# Properties predicted by machine learning

Q: What does an ML model of a dielectric-dependent hybrid + SOC give for the PbZr<sub>0.75</sub>Sn<sub>0.25</sub>O<sub>3</sub>/LaScO<sub>3</sub> interface, (001) orientation, at the in-plane lattice constant of PbZr<sub>0.5</sub>Hf<sub>0.5</sub>O<sub>3</sub> (remark: this method failed a lab check)?
A: The barrier height for electrons going from the first layer to the second layer is 1.83 eV.

Q: What does ML-HSE06+D3 give for PtRhSbS6 in P2/m?
A: The estimated band gap is 1.59 eV.

Task: estimate the ML-r2SCAN+rVV10 result for Pnma LaBO<sub>3</sub>(101) with a R-3m KLaO<sub>2</sub>(0001) overlayer (remark: this method failed a lab check).
Answer: work of interfacial separation 0.93 J/m^2

Q: What does ML-HSE06 give for Al4 Cu1 In1 S8 (1 0 0) in F-43m (from the bulk band edges)?
A: The IP is 6.14 eV.